We used a machine-learned model to estimate what the named method would give for every value below; these are not calculations or measurements. Some random noise has been added.

The estimated r2SCAN prediction for the energy of segregation (dopant at the optimal interface site minus dopant in the semiconductor) of an interstitial Ag atom located at the Si(001)/Cr boundary (remark: an idealized interface) is -1.51 eV.
Method: estimated r2SCAN; property: interfacial segregation energy; structure: an extra Li atom between lattice sites at the interface of Si(110) with an overlayer of Au (remark: an idealized interface); value: -1.2 eV.
Entry for the Bi_Si substitutional defect at the interface of TaCr2 on Si(111) (remark: an idealized interface): estimated r2SCAN bulk-to-interface transfer energy (dopant energy at the best interface site minus that in the semiconductor) = -0.6 eV.
Within estimated r2SCAN, the dopant segregation energy (best interface site relative to the semiconductor interior, negative if the interface is preferred) for the B_i defect where Mg (hcp) meets Si(110) (remark: an idealized interface) comes to about -3.04 eV.
For P at a site normally held by Ge at the interface of Pt2Ge (Fe2P type) on Ge(001) (remark: an idealized interface), the estimated r2SCAN segregation energy (dopant energy at the best interface site minus that inside the semiconductor) is -1.36 eV.
